Estimated by a model fitted to DFT

compound & symmetry & system & functional & remark & +2/+1 level relative to the VBM [eV] \\
\hline
monoclinic HfO2 & P21/c & Al on the Hf sublattice in the first coordination shell of an interstitial Ni atom & estimated HSE06 & shallow levels aren't counted & 1.54 \\